| crystal | symmetry | method | cell volume per atom [Å³ per atom] |
|---|---|---|---|
| Ca3GeTe4 | Pm-3m | ML-r2SCAN+rVV10 | 31.0 |